Estimates, from a fitted model

# ML-estimated average atomic volume [Å³ per atom]; ML-estimated thermal conductivity [W/(cm K)]
SrTi(BO3)2 | 11.12, 0.0498
In2Fe0.57Co0.43 | 18.77, 0.121
In0.04Ga0.96P | 20.5, 0.375
Rb2SnBr5.8I0.2 | 34.6, 0.0054
BaFe2PTaO8 | 13.09, 0.0188
Sr3As2O8 (R-3m) | 13.90, 0.0253
CoBiSCl2 | 22.3, 0.0097
TiH3CS5 (Cmce) | 17.70, 0.0194
TeCIF3 | 22.7, 0.0102
RbMgH3 | 14.40, 0.0485
BaPrMgNbSe6 | 25.9, 0.0057
ZnAsSO3F7 (P21/c) | 13.53, 0.0122
TlAsH2S3 | 20.6, 0.0068
TiH8I6N2 | 21.2, 0.0123
Cu2La4Mg5 | 26.6, 0.073
Au2C2Cl5H3 | 19.07, 0.0090
Pr6IrBr10 | 33.5, 0.0061
DyGaCu2 | 16.53, 0.243
MnSnHgSe4 (Fdd2) | 26.6, 0.0081
SrAuCN | 19.28, 0.0246
Cd3H2Sn | 17.97, 0.227
Pt0.95Ir0.05 | 15.08, 0.470
BaY6Ge7O24 | 13.89, 0.0300
Cl3O7PdYb | 16.12, 0.0221